Formula; Symmetry; System; Method; Remark; Result
Hf₃Mg₃TeW₂O₁₈; C2/c, monoclinic; neutral O vacancy (V_O), O-rich limit; ML-r2SCAN meta-GGA; -; defect formation energy 2.41 eV
BeNi₇C₃₂O₃₂; R3, rhombohedral; -; ML-r²SCAN+rVV10; -; hole mass 14.8 m_e
C₈H₁₀FNO₄; P4₂/nnm, tetragonal; -; ML-r²SCAN+rVV10; -; estimated band gap 4.03 eV
amorphous Ge₃₀In₁₈Se₄₆Te₆; -; -; ML-r²SCAN+rVV10; a learned potential made the glass; Young's modulus 31.9 GPa
amorphous Ge34Sb23Te43; -; -; ML-r²SCAN with HSE06's shift; "a learned potential made the glass; this method failed a lab check"; estimated Tauc gap 0.37 eV
V₂CoNi₉ (110) surface; P4/mmm, tetragonal; -; ML-RPBE; -; adsorption energy of H by RPBE -0.58 eV
Hf₂Cu₃Si₄Sn₃; P6₃mc, hexagonal; Cu_Hf + Hf_Cu antisite pair, charge: 0; ML-r2SCAN meta-GGA; -; energy to exchange two nearby atoms 1.70 eV
C₃H₅N₅; P2₁/c, monoclinic; -; ML-r²SCAN+rVV10; -; estimated band gap 3.77 eV
YWO3F; P-62c; -; ML-r2SCAN meta-GGA; -; estimated band gap 1.31 eV
Hf₅Mg₉P₃Rh₄; P3̄1m, trigonal; -; ML-r2SCAN meta-GGA; -; estimated band gap 0.00 eV
LiCuZnGeO₄; Pc, monoclinic; -; ML-HSE06 hybrid DFT; -; estimated band gap 1.81 eV
Rb₃LiCr₂O₈; P3̄m1, trigonal; -; ML-r2SCAN meta-GGA; -; hole mass 5.7 m_e